Estimates, from a fitted model

For each compound: ML-estimated lattice thermal conductivity κ_L [W/mK]; ML-estimated Young's modulus [GPa]; ML-estimated bulk modulus B [gigapascals]; ML-estimated heat of formation [eV/at.]; ML-estimated Debye temperature θ_D [K]
V₅Au₃: 8.0, 160, 174, -0.08, 282
ZnAgAs (Pnma, No. 62): 0.93, 76, 75, -0.13, 232
NbAlFe₂ (Fm3̄m, No. 225): 22.4, 341, 200, -0.35, 582
ordered Ba₀.₅Ca₀.₅ZnSn (P3̄m1, No. 164): 1.94, 70, 40.4, -0.55, 248
FeSi₂Te: 7.1, 128, 82, -0.21, 379
Sn0.19Pb0.81S: 0.74, 64, 45.2, -0.49, 201
Ta0.98W0.02CoCu: 8.7, 227, 199, -0.09, 359
Cu0.85Ni0.15BiSeO: 1.15, 80, 81, -0.72, 238
Ba₀.₈₄₆₄Eu₀.₀₇₃₆Fe₄Sb₁₂.₀₄: 1.80, 125, 88, -0.21, 290
Cu₃SiP₇: 5.6, 139, 92, -0.22, 433
Cs₃P: 0.393, 13.6, 13.6, -0.39, 108
CaAg₂Te₂: 0.54, 41.2, 46.2, -0.78, 168
BaCu2GeO4: 1.48, 85, 79, -1.78, 325
InIrO: 8.8, 177, 185, -0.90, 272
Cu₀.₀₀₉Ag₀.₀₀₁Bi₂S₃: 1.00, 48.4, 37.0, -0.30, 193
HfEu₃P₅: 2.44, 102, 66, -1.31, 264
Nb₂Te₂As: 5.1, 83, 53, -0.62, 221
Eu₅Al₂As₆: 1.69, 74, 52, -1.22, 236
W0.25Mo0.75Se2: 21.7, 85, 47.1, -0.75, 252
La₂Mg₆P₃Rh: 2.40, 97, 66, -0.79, 333
Ba₅Ga₂Sb₆: 0.78, 49.1, 33.7, -0.97, 191
GeSbTe₃ (R3̄, No. 148): 0.77, 38.6, 34.9, -0.13, 175
OsAl₃: 5.5, 218, 145, -0.48, 436
RbSrAs: 1.18, 28.2, 24.8, -0.92, 176